formula & symmetry & method & mean sound speed [km/s] \\
\hline
LaMn$_2$Ga$_2$ & P31m, #157 & ML-DFT-r2SCAN & 2.90 \\